crystal  symmetry  case  functional  remark  result
Tl6SnSc2  C2/m  -  ML-r2SCAN+rVV10  -  lowest Drude plasma frequency 3.56 eV
RbAuO2  Cmcm  (011) surface, from the bulk band edges  ML-HSE06  -  EA 2.23 eV
C10F12Br2O4  P4212  -  ML-r2SCAN+rVV10 shifted to the HSE06 gap  -  photovoltaic efficiency limit of a 0.5 μm film from direct optical transitions 0.5 %
In2Ga4Sn3  C2/m  -  ML-r2SCAN  -  E_coh 2.76 eV per atom
Mg2P2O7  C2/m  -  ML-r2SCAN + spin-orbit coupling  -  SOC-induced spin-splitting parameter α (conduction band) 0.0000 eV Å
C24H10Cr2F4O10N2  P-1  -  ML-r2SCAN+rVV10 shifted to the HSE06 gap  -  optical birefringence at 589 nm 0.39
Mg3YRhO6  R-3c  -  ML-r2SCAN  -  integrated intensity of the strongest infrared absorption band 1585 km/mol
HfPd2Si2  I4/mmm  -  ML-r2SCAN  -  smallest eigenvalue of the unscreened plasma frequency tensor 4.92 eV
Sb18H18O6Zn  C2  -  ML-r2SCAN+rVV10  -  θ_Debye 166 K
Sr2Ir4GaSi3  P-4m2  -  ML-r2SCAN  -  ε″ (interband, 0.75 eV) 42.6
CaGa2I6  R3  at T = 300 K  ML-r2SCAN+rVV10  -  lattice contribution to the thermal diffusivity 0.46 mm²/s
Ba4NbFe2SbO12  P1  -  ML-r2SCAN+U  -  vib. free energy (600 K) -76 meV per atom
BaSc2F8  C2  -  ML-r2SCAN  -  magnitude of the piezoelectric charge constant under hydrostatic pressure 5.06 pC/N
Pu2MgSi3Ag2O11  P-31c  -  ML-r2SCAN shifted to the HSE06 gap  -  n(589 nm) 1.88
Y2GeO5(20-1) with a Ge(111) overlayer  -  -  ML-r2SCAN+rVV10  -  interface dipole potential 1.30 eV
MgSe  Fm-3m  nitrogen dopant on a selenium site, at the defect's most favorable μ limit  ML-r2SCAN with HSE06 band edges  further charges may be stable  E_f(q = 0, EF = E_VBM) 2.43 eV